Surrogate-model predictions

## Ccce AuSn4(001) on P-3m1 MgCl2(0001)
ML-r2SCAN+rVV10 results
remark: this method failed a lab check: work of separation
work of separation: 0.18 J/m²